Values estimated by a neural network for real and hypothetical materials.

With ML-r2SCAN meta-GGA, we obtain for Ag6 Au1 Li1 (P4/mmm) an estimated band gap of 0.00 eV.